# Learned estimates of DFT results (not simulated directly)

Task: estimate the ML-r²SCAN+rVV10 result for Cl<sub>4</sub>I<sub>18</sub>Mg<sub>4</sub>ScTl<sub>12</sub> (I-4m2).
Answer: m<sub>e</sub>* 2.39 m_e

Q: What does ML-r²SCAN+rVV10 give for H<sub>4</sub>K<sub>6</sub>S (Cmcm)?
A: The m<sub>e</sub>* is 0.93 m_e.

Q: What does ML-r²SCAN+rVV10 give for BaS<sub>5</sub>Th<sub>2</sub> (P2<sub>1</sub>/c)?
A: The m<sub>e</sub>* is 1.04 m_e.

Task: estimate the ML-r²SCAN result for Ba<sub>2</sub>HfN<sub>5</sub>Re (P4/nmm).
Answer: m<sub>e</sub>* 0.59 m_e